Machine-learning estimates, not calculations

Q: What does ML-predicted HSE06 give for the nearest-neighbour configuration of Ga on the In sublattice and the Mg_In substitutional defect in zinc-blende InP?
A: The binding energy of the pair in charge state -1 is -0.01 eV.

Q: What does estimated HSE06 give for N on O's site next to interstitial Ni in cubic CeO2?
A: The complex binding energy for total charge +3 is 0.64 eV.

Q: What does ML-estimated HSE06 give for Si on N's site next to Y on Si's site in β-Si3N4 (remark: shallow levels aren't counted)?
A: The +3/+2 ionization level above the VBM is 1.24 eV.

Task: estimate the ML-estimated HSE06 result for a Cl_i interstitial beside arsenic substituting for oxygen in α-Al2O3.
Answer: pair binding energy (As_O(+3) + Cl_i(+1) → As_O–Cl_i(+4)) 0.52 eV

Task: estimate the ML-estimated HSE06 result for In substituting for C next to interstitial H in C (space group Fd-3m).
Answer: binding energy (attraction positive) for In_C(-1) + H_i(+1) → In_C–H_i(0) 2.99 eV

Task: estimate the ML-estimated HSE06 result for a nearest-neighbor pair of an extra, interstitial nickel atom and sulfur substituting for oxygen in monoclinic HfO2 (remark: shallow levels aren't counted).
Answer: ε(0/-1) above the valence band maximum 5.28 eV

Q: What does estimated HSE06 give for a single S interstitial as a nearest neighbour of one Cu atom in an interstitial position in zinc-blende ZnS (space group F-43m) (remark: shallow levels aren't counted)?
A: The transition level above valence band (+2/+1) is 0.26 eV.

Task: estimate the surrogate HSE06 result for Ta interstitial, q = +3 in hexagonal La2O3.
Answer: migration enthalpy 1.64 eV